{"formula": "Nb₆Mo₃PbC₂O₂₄", "sg": "P1̄", "case": "Pb_C + C_Pb antisite pair, charge: 0", "xc": "ML-r2SCAN+U", "antisite pair formation energy (nearby sites) [eV]": 3.08}
{"formula": "copper cadmium titanium telluride Cu₂CdTiTe₄", "sg": "P4̄2m", "xc": "ML-r2SCAN", "hole mass [mₑ]": 0.68}
{"formula": "sodium tantalum tungsten nitride NaTaWN₄", "sg": "I4̄", "xc": "ML-r2SCAN", "static k value": 11.3}
{"formula": "dysprosium nickel germanide Dy₂Ni₂Ge", "sg": "Immm", "case": "(112) face", "xc": "ML-RPBE", "N adsorption energy (RPBE) [eV]": -0.55}
{"formula": "AlSb₀.₅₆₂₅As₀.₄₃₇₅/AlSb₀.₇₅P₀.₂₅ on a (001) InP substrate", "xc": "ML-HSE06+SOC", "remark": "this method failed a lab check", "CBM of AlP₀.₂₅Sb₀.₇₅ relative to AlAs₀.₄₃₇₅Sb₀.₅₆₂₅ [eV]": -0.06}
{"formula": "YSc₂Se₃Br₂Cl(120) surface", "sg": "P2₁/c", "xc": "ML-r2SCAN+rVV10", "ionization potential [eV]": 6.39}
{"formula": "amorphous Al61B26Si13 oxynitride with 6% N", "xc": "ML-r2SCAN+rVV10", "remark": "a learned potential made the glass", "energy of formation ΔEf [eV/atom]": -2.87}
{"formula": "CaPdF₆ (011̄2) with a Pd₂Si (0001) overlayer", "xc": "ML-r2SCAN+rVV10 with HSE06 band edges", "remark": "this method failed a lab check", "electron Schottky barrier [eV]": 0.92}
{"formula": "intermetallic W₃Mo₃Ga₂(213̄1) surface", "sg": "R32", "xc": "ML-r2SCAN", "E_surf [J m⁻²]": 3.03}
{"formula": "AgTeO₄", "sg": "Pca2₁", "xc": "ML-r2SCAN", "bulk modulus K [GPa]": 117}
{"formula": "barium technetium oxide Ba₂TcO₄", "sg": "I4/mmm", "xc": "ML-r2SCAN", "hole mass [mₑ]": 2.15}
{"formula": "TmAuS2", "sg": "Pnma", "xc": "ML-r2SCAN", "optical dielectric constant": 6.60}
{"formula": "Al₄B₆O₁₅", "sg": "P2₁", "xc": "ML-GW (G0W0@r2SCAN)", "estimated energy band gap [eV]": 9.41}
{"formula": "InP/In₀.₅₆₂₅Ga₀.₄₃₇₅As₀.₅Sb₀.₅ on a (001) InP substrate", "xc": "ML-HSE06+SOC", "remark": "this method failed a lab check", "CBM of In₀.₅₆₂₅Ga₀.₄₃₇₅As₀.₅Sb₀.₅ relative to InP [eV]": -0.03}
{"formula": "Ca₂Zn₁₅Te₂S₁₆", "sg": "Pm", "case": "point defect V_Zn×, zinc-rich environment", "xc": "ML-r2SCAN", "E_form [eV]": 1.63}
{"formula": "1L WSi₂N₄/Pb (110)", "xc": "ML-r2SCAN+rVV10", "work of separation without relaxation [J m⁻²]": 0.29}
{"formula": "Sc4Rh3Ag", "sg": "R-3m", "xc": "ML-r2SCAN", "shear modulus [GPa]": 40.9}
{"formula": "intermetallic CaPdPt(0001) surface", "sg": "P6₃mc", "xc": "ML-r2SCAN", "E_surf [J m⁻²]": 1.19}
{"formula": "MgZrO₃ (magnesium zirconate)", "sg": "R3c", "case": "point defect Naᵢ", "xc": "an ML model of the study of a defect (r2SCAN, against HSE06's band edges, with one trapped carrier's self-interaction removed)", "remark": "further charges may be stable", "defect formation energy (DFE) with EF at the center of the band gap, under defect-favoring growth conditions [eV]": 0.92}
{"formula": "amorphous Si69Al22Ca9 oxide", "xc": "ML-r2SCAN with HSE06's shift", "remark": "a learned potential made the glass; this method failed a lab check", "estimated Tauc gap [eV]": 6.90}
{"formula": "a-Ge₀.₅₃Ti₀.₄₇Ox", "xc": "ML-r2SCAN with HSE06's shift", "remark": "a learned potential made the glass; this method failed a lab check", "estimated Tauc gap [eV]": 4.51}
{"formula": "amorphous Sn57Zn26Si11In6 oxide", "xc": "ML-r2SCAN+rVV10", "remark": "a learned potential made the glass", "energy of formation ΔEf [eV/atom]": -1.85}
{"formula": "sulvanite-type copper vanadium selenide", "case": "point defect F_Se", "xc": "ML-HSE06", "remark": "further charges may be stable", "charge-state transition level (0/-1) referenced to the VBM [eV]": 1.05}
{"formula": "Ba₄Ta₂O₉ (0001) with a ScPd₃ (110) overlayer", "xc": "ML-r2SCAN+rVV10 with HSE06 band edges", "remark": "this method failed a lab check", "electron Schottky barrier [eV]": 1.54}